the Si₀.₆₅₆₂₅Ge₀.₂₁₈₇₅Sn₀.₁₂₅/Ge interface on a (110) GaAs substrate was studied in ML-HSE06 with spin–orbit coupling (remark: this method failed a lab check), where its conduction band offset of Ge with respect to Si₀.₆₅₆₂₅Ge₀.₂₁₈₇₅Sn₀.₁₂₅ equals 0.21 eV.
Within ML-HSE06 with spin–orbit coupling, the Ge₁₋ₓSnₓ (x = 0.125)/Si₁₋ₓGeₓ (x = 0.84375) interface on a (001) Si₀.₂₅Ge₀.₇₅ substrate (remark: this method failed a lab check) is found to have a conduction band offset of Si₀.₁₅₆₂₅Ge₀.₈₄₃₇₅ with respect to Ge₀.₈₇₅Sn₀.₁₂₅ of 0.13 eV.
the Si₁₋ₓGeₓ (x = 0.5)/Si₁₋ₓGeₓ (x = 0.8125) interface on a (110) Si substrate was studied in ML-HSE06 with spin–orbit coupling (remark: this method failed a lab check), where its conduction band offset of Si₀.₁₈₇₅Ge₀.₈₁₂₅ with respect to Si₀.₅Ge₀.₅ equals 0.02 eV.
Within ML-HSE06 with spin–orbit coupling, the In₀.₀₆₂₅Al₀.₆₈₇₅Ga₀.₂₅Sb/AlAs₁₋ₓSbₓ (x = 0.3125) interface on a (110) GaSb substrate (remark: this method failed a lab check) is found to have a conduction band offset of AlAs₀.₆₈₇₅Sb₀.₃₁₂₅ with respect to In₀.₀₆₂₅Al₀.₆₈₇₅Ga₀.₂₅Sb of -0.40 eV.